Approximate values from a learned model for known or invented materials:

Formula & Symmetry & Method & Mean electron effective mass [electron masses] \\
\hline
Li$_{3}$CeNp$_{2}$Se$_{6}$ & C2/m, #12 & ML-r2SCAN+rVV10, without spin-orbit coupling, over all directions & 0.49 \\
La4H6N7LiO2 & P21/c & ML-r2SCAN+rVV10 & 2.19 \\
C$_{7}$H$_{5}$BrO$_{3}$ & P$\bar{1}$, #2 & ML-r2SCAN+rVV10 & 5.1 \\
C$_{8}$H$_{8}$O$_{2}$ & P$\bar{1}$, #2 & ML-r2SCAN+rVV10 & 3.7 \\
K$_{3}$BrCl$_{2}$ & Immm, #71 & ML-r2SCAN+rVV10 & 0.43 \\
CdTi$_{2}$(Ag$_{2}$S$_{6}$)$_{2}$ & C2, #5 & ML-r²SCAN & 2.09 \\
Cs$_{2}$LiScF$_{6}$ & Fm$\bar{3}$m, #225 & ML-r²SCAN & 20.8 \\
YTiO$_{3}$F & C2/m, #12 & ML-r²SCAN & 6.7 \\
Ba4Sr6Mg10Sb10O5 & P-1 & ML-r²SCAN & 0.48 \\
K$_{6}$Th$_{2}$ZrV$_{2}$P$_{4}$O$_{24}$ & P$\bar{3}$m1, #164 & ML-r²SCAN & 8.1 \\
WRe$_{2}$Te$_{4}$ & P$\bar{1}$, #2 & ML-r2SCAN+rVV10 & 0.93 \\
C$_{14}$H$_{14}$FN$_{3}$O & P$\bar{1}$, #2 & ML-r2SCAN+rVV10 & 6.3 \\
CdGa$_{2}$S$_{4}$ & Pm, #6 & ML-r²SCAN & 0.247 \\
LiTiSi$_{2}$O$_{6}$ pyroxene & - & ML-r2SCAN+U & 14.3 \\
KEuMo$_{2}$O$_{8}$ & C2/c, #15 & ML-r²SCAN & 35 \\
NdYTi$_{2}$O$_{7}$ & C2, #5 & ML-r²SCAN & 5.5 \\